Estimates from a network trained on simulations for possibly hypothetical materials

cubic ordered Sc3Al0.5Ga0.5 (#200)
functional: ML-r²SCAN
plasma energy: 2.3 eV

Fm-3m SrTe(100) on I-42d CuInS2(101), fit 2
functional: ML-r2SCAN+rVV10
remark: this method failed a lab check
work of separation: 0.5 J m⁻²

NbS2/Bi2Se3 monolayer junction
functional: ML-r2SCAN+rVV10 with HSE06 band edges
remark: this method failed a lab check
electron injection barrier: 0.5 eV

orthorhombic Fe7Ag2Ge10Rh (#35)
functional: ML-r²SCAN
plasma energy: 2.0 eV